Surrogate-model predictions for real and hypothetical materials

[ML-r2SCAN] Sr4Sc2Pt2O11 (C2), (20-1) surface, from the bulk band edges: CBM depth below vacuum = 2.0 eV